Estimated by a model fitted to DFT

[ML-estimated hybrid DFT (HSE06)] anatase titanium(IV) oxide, defect pair of magnesium on the titanium site and phosphorus on the titanium site (remark: shallow levels aren't counted): transition level above valence band (+1/-1) = 1.2 eV
[ML-predicted hybrid DFT (HSE06)] hafnium(IV) silicate (I41/amd), defect pair of fluorine in an interstitial position and nitrogen in an interstitial position (remark: shallow levels aren't counted): transition level above valence band (0/-1) = 3.48 eV
[ML-estimated hybrid DFT (HSE06)] alpha-quartz GeO2 (P3121), Zn on Ge's site next to a vacancy of O (remark: shallow levels aren't counted): transition level above valence band (+2/+1) = 0.77 eV
[surrogate hybrid DFT (HSE06)] cubic yttrium sesquioxide, defect pair of chlorine on the oxygen site and niobium on the yttrium site (remark: shallow levels aren't counted): transition level above valence band (+2/+1) = 3.65 eV
[surrogate hybrid DFT (HSE06)] cubic diindium trioxide, defect pair of lanthanum on the indium site and nickel in an interstitial position (remark: shallow levels aren't counted): transition level above valence band (+1/0) = 2.42 eV
[ML-estimated hybrid DFT (HSE06)] hexagonal gallium mononitride, defect pair of hydrogen in an interstitial position and manganese in an interstitial position (remark: shallow levels aren't counted): transition level above valence band (+4/+3) = 0.15 eV
[surrogate hybrid DFT (HSE06)] beta-trisilicon tetranitride, defect pair of phosphorus on the silicon site and lithium in an interstitial position (remark: shallow levels aren't counted): transition level above valence band (0/-2) = 4.36 eV
[ML-estimated hybrid DFT (HSE06)] tetragonal strontium titanium trioxide, defect pair of gallium on the titanium site and phosphorus on the strontium site (remark: shallow levels aren't counted): transition level above valence band (0/-2) = 3.15 eV
[surrogate hybrid DFT (HSE06)] h-boron nitride (P63/mmc), defect pair of fluorine on the nitrogen site and a vacancy on the nitrogen sublattice (remark: shallow levels aren't counted): transition level above valence band (+2/+1) = 1.56 eV
[ML-predicted hybrid DFT (HSE06)] wurtzite aluminium nitride, defect pair of bromine on the nitrogen site and chlorine on the nitrogen site (remark: shallow levels aren't counted): transition level above valence band (+1/0) = 4.71 eV
[ML-estimated hybrid DFT (HSE06)] elemental silicon-I, defect pair of a substitutional silver dopant and copper in an interstitial position (remark: shallow levels aren't counted): transition level above valence band (0/-1) = 0.75 eV
[ML-predicted hybrid DFT (HSE06)] indium gallium zinc oxide (P2/m), defect pair of rhenium on the gallium site and a vacancy on the oxygen sublattice, modeled as an ordered alloy (remark: shallow levels aren't counted): transition level above valence band (+5/+4) = 1.3 eV
[ML-predicted hybrid DFT (HSE06)] periclase (magnesium monoxide), defect pair of zirconium on the magnesium site and carbon in an interstitial position (remark: shallow levels aren't counted): transition level above valence band (+4/+3) = 1.41 eV
[ML-hybrid DFT (HSE06)] zinc-blende GaAs (F-43m), Fe on Ga's site next to Si on As's site (remark: shallow levels aren't counted): transition level above valence band (-1/-2) = 1.07 eV
[estimated hybrid DFT (HSE06)] ferroelectric orthorhombic hafnium(IV) oxide, defect pair of niobium on the hafnium site and tantalum on the hafnium site (remark: shallow levels aren't counted): transition level above valence band (-2/-3) = 5.39 eV
[surrogate hybrid DFT (HSE06)] 2H-tungsten(IV) sulfide, defect pair of rhenium on the tungsten site and tellurium on the sulfur site (remark: shallow levels aren't counted): transition level above valence band (+1/0) = 1.03 eV
[ML-estimated hybrid DFT (HSE06)] 4H-carborundum, defect pair of gallium on the silicon site and lutetium on the carbon site (remark: shallow levels aren't counted): transition level above valence band (-1/-2) = 2.98 eV
[ML-estimated hybrid DFT (HSE06)] zinc-blende SiGe, defect pair of tin on the germanium site and manganese in an interstitial position, modeled as an ordered alloy (remark: shallow levels aren't counted): transition level above valence band (+2/+1) = 0.19 eV
[estimated hybrid DFT (HSE06)] rutile tin(IV) oxide, defect pair of beryllium on the tin site and nickel in an interstitial position (remark: shallow levels aren't counted): transition level above valence band (+2/+1) = 0.49 eV
[estimated hybrid DFT (HSE06)] monoclinic gallium sesquioxide, defect pair of phosphorus on the gallium site and a vacancy on the gallium sublattice (remark: shallow levels aren't counted): transition level above valence band (+1/0) = 1.38 eV
[estimated hybrid DFT (HSE06)] carbon (Fd-3m), defect pair of a substitutional selenium dopant and a substitutional vanadium dopant (remark: shallow levels aren't counted): transition level above valence band (0/-1) = 4.45 eV
[ML-estimated hybrid DFT (HSE06)] monoclinic ZrO2 (P21/c), Cl on O's site next to Si on O's site (remark: shallow levels aren't counted): transition level above valence band (+5/+3) = 2.64 eV
[estimated hybrid DFT (HSE06)] α-quartz SiO2 (P3221), P on O's site next to interstitial vanadium (V, which isn't a vacancy) (remark: shallow levels aren't counted): transition level above valence band (-1/-2) = 7.64 eV
[surrogate hybrid DFT (HSE06)] alpha-Al2O3 (R-3c), Hf on Al's site next to Y on Al's site (remark: shallow levels aren't counted): transition level above valence band (0/-1) = 7.06 eV
[estimated hybrid DFT (HSE06)] B4 zinc monoxide, defect pair of phosphorus on the zinc site and tin on the zinc site (remark: shallow levels aren't counted): transition level above valence band (+2/+1) = 1.99 eV
[ML-hybrid DFT (HSE06)] cubic aluminium arsenide, defect pair of fluorine on the arsenic site and iron in an interstitial position (remark: shallow levels aren't counted): transition level above valence band (-1/-2) = 1.93 eV
[estimated hybrid DFT (HSE06)] HfZrO4 (Pc), Sc on Zr's site next to Zn on Zr's site, an ordered alloy (remark: shallow levels aren't counted): transition level above valence band (0/-1) = 1 eV
[ML-estimated hybrid DFT (HSE06)] cuprite red copper oxide, defect pair of gallium on the copper site and zinc on the copper site (remark: shallow levels aren't counted): transition level above valence band (+2/+1) = 0.69 eV